1. Sr8Li3In4N5 (Immm): ML-DFT-r2SCAN ε″ (interband, 0.75 eV) 3.90